Formula; Space group; Theory; States at Fermi level [per eV per atom]
Ca7Pd10; R-3m, No. 166; ML-r²SCAN; 0.337